Estimates, from a fitted model

# ML-estimated formation enthalpy per atom [eV/atom]; ML-estimated melting point [K]
In3As: -0.09 585
CrNi3: 0.00 1582
PbCr2O4 (No. 62): -2.00 1829
BiS0.6Te0.4Br (Pnma): -0.51 766
Mo1.6Pt0.4: -0.09 2135
PCl5 (No. 12): -0.75 256
KTa6ReO19: -2.81 1771
CeV2: 0.02 1264
Hf2CoSn: -0.52 1798
GdZn3 (No. 221): -0.37 1228
Tl3GaF6: -2.23 749
Na2MoF6: -2.86 947
Cs6Na3Pr3Be2Cl22: -2.36 887
Y3AlH12: -0.47 1108
Na4NdC3O8: -2.12 1132
GeO: -1.41 1023